Estimates, from a fitted model

# ML-estimated band gap [eV]; ML-estimated volume per atom [Å³]
B$_{0.01}$In$_{0.99}$As 0.37 27.6
Cs$_3$Bi$_{0.7}$Sb$_{1.3}$Cl$_9$ (P321, trigonal) 2.80 33.6
MnBiNO2 1.17 13.30
CuIn$_{0.8}$Al$_{0.2}$Se$_2$ 1.22 23.7
Ca2GdInO5 4.39 14.15
AlMoOF$_7$ 4.49 13.59
CoSbSe 0.41 18.25
La$_{0.47}$Y$_{0.53}$H$_3$ 2.27 10.37
K$_4$Si$_2$P$_5$Co 1.33 24.9
GaAs0.8Sb0.2 0.96 23.8
ZnNb2S1.2O4.8 2.46 13.09
BP$_{0.94}$As$_{0.06}$ 2.10 11.92
BaSrZn$_{0.99}$Ag$_{0.01}$WO$_6$ 3.55 12.96
Ba$_{0.5}$Zn$_{0.49}$S$_{0.51}$Se$_{0.5}$ 3.01 25.6
Na$_2$Mn$_4$Se$_4$O$_{19}$ 2.58 13.14
CsSn$_{0.76}$Ge$_{0.24}$Br$_3$ 1.89 38.0